{"compound": "Lu2Se2S", "space_group": "Fddd, orthorhombic", "system": "N-for-S substitution", "method": "ML-HSE", "remark": "further charges may be stable", "(1−/0) CTL above the VBM [eV]": 0.14}
{"compound": "HgCdTe2", "space_group": "P-4m2", "system": "N on Te's site", "method": "ML-r2SCAN+rVV10 with HSE06 band edges", "remark": "further charges may be stable", "(1−/0) CTL above the VBM [eV]": 0.01}
{"compound": "barium aluminum zirconium oxide BaAl2ZrO6", "space_group": "P-1, triclinic", "system": "Mg-for-Al substitution", "method": "ML-HSE", "remark": "further charges may be stable", "(1−/0) CTL above the VBM [eV]": 0.94}
{"compound": "ZnSnSbP", "space_group": "Cc", "system": "C on P's site", "method": "ML-r2SCAN+rVV10 with HSE06 band edges", "remark": "further charges may be stable", "(1−/0) CTL above the VBM [eV]": 0.00}
{"compound": "AgMg2InS4", "space_group": "I-42m", "system": "N on S's site", "method": "ML-r2SCAN with HSE06 band edges", "remark": "further charges may be stable", "(1−/0) CTL above the VBM [eV]": 1.02}
{"compound": "strontium silver scandium selenide SrAgScSe3", "space_group": "P21/m, monoclinic", "system": "Mo-for-Sc substitution", "method": "ML-r2SCAN+rVV10 with HSE06 band edges", "remark": "further charges may be stable", "(1−/0) CTL above the VBM [eV]": 1.08}
{"compound": "Zn2TeSe", "space_group": "I-42d, tetragonal", "system": "Li-for-Zn substitution", "method": "ML-HSE", "remark": "further charges may be stable", "(1−/0) CTL above the VBM [eV]": 0.05}
{"compound": "AgCuCdSiTe4", "space_group": "I-4", "system": "Li on Cd's site", "method": "ML-r2SCAN+rVV10 with HSE06 band edges", "remark": "further charges may be stable", "(1−/0) CTL above the VBM [eV]": 0.04}
{"compound": "scandium mononitride", "space_group": "Fm-3m, cubic", "system": "Mg-for-Sc substitution", "method": "ML-HSE", "remark": "further charges may be stable", "(1−/0) CTL above the VBM [eV]": 0.00}
{"compound": "HfZrO4", "space_group": "P21", "system": "Pr on Zr's site", "method": "ML-HSE", "remark": "further charges may be stable; 4f levels left out", "(1−/0) CTL above the VBM [eV]": 0.64}
{"compound": "Ba3SnP3", "space_group": "P21/c", "system": "N on P's site", "method": "ML-HSE", "remark": "further charges may be stable", "(1−/0) CTL above the VBM [eV]": 1.18}
{"compound": "Ca3GeS4", "space_group": "Fmm2", "system": "P on Ca's site", "method": "ML-r2SCAN with HSE06 band edges", "remark": "further charges may be stable", "(1−/0) CTL above the VBM [eV]": 1.41}